Surrogate-model predictions

Within ML-estimated r²SCAN+rVV10, the CuPd(110)–AlN(10−10) (wurtzite type) interface (remark: this method failed its lab check) is found to have a reversible work per unit area to separate the interface into two free surfaces of 2.47 J m⁻².

Sc(0001) on Si-ended Mo3Si(110) (A15 structure) was studied in ML-estimated r²SCAN+rVV10 (remark: this method has passed no lab check, and failed one on pairs that react), where its reversible work per unit area to separate the interface into two free surfaces equals 3.77 J m⁻².